| crystal | space group | case | method | solution energy E_sol (elemental solute reference) [eV] |
|---|---|---|---|---|
| Mo | Im-3m | dilute Mg solute | ML-r2SCAN | 0.80 |